Neural-network predictions.

ML-PBEsol+U run on Mn4W2O9 (space group Cc) finished: electronic polarisability = 27 Å³ per formula unit